In place of calculations or measurements, all entries below give a machine-learned model's estimate of what the named method would yield. Some random noise has been added.

For the CaSi/Ge(001) heterointerface hosting the N-on-Ge substitution (remark: an idealized interface), ML-r2SCAN gives the segregation energy (dopant energy at the best interface site minus that inside the semiconductor) as -3.46 eV.
Checked the ML-r2SCAN segregation energy (minimum dopant energy over interface sites minus its energy within the semiconductor) for one F atom in an interstitial position at the interface that Si(001) forms with WC (remark: an idealized interface) and got about -0.92 eV.
If you need the energy of segregation (dopant at the optimal interface site minus dopant in the semiconductor) for S occupying one Si site located at the Si(111)/Cr boundary (remark: an idealized interface), ML-r2SCAN gives about -2.8 eV.
Based on ML-r2SCAN, the segregation energy (dopant energy at the best interface site minus that inside the semiconductor) for an interface between Y2C and Si(001) containing substitutional Zn on the Si site (remark: an idealized interface) is estimated at -1.9 eV.
For C at an interstitial site at the interface between Au (fcc) and Si(110) (remark: an idealized interface), ML-r2SCAN gives the best-site segregation energy as about -1.5 eV.
When In substituting for Ge where LaPb3 (relaxed from COD 1538830) meets Ge(001) (remark: an idealized interface) is treated with ML-r2SCAN, the bulk-to-interface transfer energy (dopant energy at the best interface site minus that in the semiconductor) is about -1.1 eV.
The table lists the ML-r2SCAN dopant segregation energy (best interface site relative to the semiconductor interior, negative if the interface is preferred) for an interstitial S atom at the Si(001) face beneath a layer of Zn (remark: an idealized interface) as about -2.2 eV.
The ML-r2SCAN value of the segregation energy (negative when the best interface site is more stable than a site inside the semiconductor) for the Se-on-Si substitution at the PdH/Si(111) interface (remark: an idealized interface) is -2.0 eV.
Density functional theory with ML-r2SCAN puts the dopant segregation energy (positive if the dopant prefers the semiconductor interior to every interface site) for one Se atom in place of a host Si atom at the interface of SiGe(001) with an overlayer of CaGe (CrB type) (remark: an idealized interface) at -1.1 eV.
Next is the PtGe2/Si(110) heterointerface hosting one Ni atom in an interstitial position (remark: an idealized interface), where ML-r2SCAN puts the segregation energy (best interface site versus semiconductor bulk, negative values favour pile-up) at -1.4 eV.
ML-r2SCAN dopant segregation energy for Cu3Se2 on Si(110) with an interstitial Hf atom at the interface (remark: an idealized interface): -4.1 eV.
